Predictions of a model fitted to DFT

Calculations on cubic Na$_{2}$Te(110)/monoclinic Ga$_{2}$O$_{3}$(100) with ML-r²SCAN+rVV10 (remark: this method failed a lab check) yield a work of separation W$_{sep}$ of 0.5 J/m^2.
With ML-r²SCAN+rVV10, we obtain for cubic NaI(100)/tetragonal HfSiO$_{4}$(100) (remark: this method failed a lab check) a work of separation W$_{sep}$ of 0.5 J/m^2.
Calculations on orthorhombic YSi(001)/cubic ScF$_{3}$(110) with ML-r²SCAN+rVV10 (remark: this method failed a lab check) yield a work of separation W$_{sep}$ of 1.0 J/m^2.
Calculations on monoclinic HfO$_{2}$(10$\bar{1}$)/cubic KH(100) with ML-r²SCAN+rVV10 (remark: this method failed a lab check) yield a work of separation W$_{sep}$ of 1.0 J/m^2.
Calculations on monoclinic LaNbO$_{4}$(22$\bar{1}$)/orthorhombic NbB(010), lattice match 4 with ML-r²SCAN+rVV10 (remark: this method failed a lab check) yield a work of separation W$_{sep}$ of 2.5 J/m^2.
Calculations on tetragonal LiOH(001)/cubic HoN(100) with ML-r²SCAN+rVV10 (remark: this method failed a lab check) yield a work of separation W$_{sep}$ of 0.6 J/m^2.
With ML-r²SCAN+rVV10, we obtain for cubic HfW$_{2}$(110)/cubic SiC$_{2}$N$_{4}$(110) (remark: this method failed a lab check) a work of separation W$_{sep}$ of 2.0 J/m^2.
With ML-r²SCAN+rVV10, we obtain for tetragonal ZnAl$_{2}$Te$_{4}$(100)/tetragonal Cu$_{2}$ZnSnS$_{4}$(100) (remark: this method failed a lab check) a work of separation W$_{sep}$ of 1.2 J/m^2.